Output of a DFT surrogate for real and hypothetical materials.

When Zr2In5 (P4/mbm) is calculated with ML-r²SCAN, the resistivity × MFP along the best axis is 20.2 ×10⁻¹⁶ Ω m².